# ML estimates for real and hypothetical materials

rhombohedral SnBaF₆ (tin barium fluoride) (No. 148); ML-r2SCAN meta-GGA (remark: without LO-TO splitting); maximum zone-center phonon frequency (no LO-TO splitting) 577 cm^-1
Mn$_3$SiSe$_5$ (P2$_1$, #4); ML-r²SCAN+rVV10; m$_e$* 2.49 m_0
Mg$_7$GeSe$_2$S$_6$ (Fm$\bar{3}$m, #225), bismuth at the sulfur position (Bi$_\text{S}$); an ML model of the study of a defect (r²SCAN+rVV10, against HSE06's band edges, with one trapped carrier's self-interaction removed) (remark: further charges may be stable); E$_{form}$ (mid-gap Fermi level, growth conditions favoring the defect) 2.98 eV
VN(100)/ZrNCl monolayer; ML-r²SCAN+rVV10 with HSE06 band edges (remark: this method failed a lab check); E$_c$ − E$_F$ at the interface 0.09 eV
AlTiSe$_3$ (P2, #3); ML-r2SCAN meta-GGA; rigidity modulus 22.7 GPa
melt-quenched amorphous As$_{10}$S$_{85}$Se$_5$; an ML model of a learned potential; mass density (ρ) 2.30 g/cm^3
In0.3125Al0.6875N/AlN on GaN(0001); ML-HSE06 with spin–orbit coupling (remark: this method failed a lab check); valence band step from the second layer to the first layer 0.51 eV
Ti$_{10}$BSb$_6$ (P$\bar{3}$1m, #162); ML-r2SCAN meta-GGA; Drude plasma frequency 2.06 eV
RbAgGeS3 (P21/m), (10-1) surface; ML-r²SCAN+rVV10; surface energy 0.30 J m-2
Y$_2$Ti$_2$CoSi (P6$_3$mc, #186); ML-DFT (PBEsol); formation energy per atom -0.41 eV per atom
N2PtB2 (Immm), (112) surface; ML-r2SCAN meta-GGA; H$_2$O adsorption energy using the regularized-restored SCAN (r²SCAN) functional -1.14 eV
Y$_2$CoFeC (P4/mmm, #123); ML-r2SCAN meta-GGA; rigidity modulus 57 GPa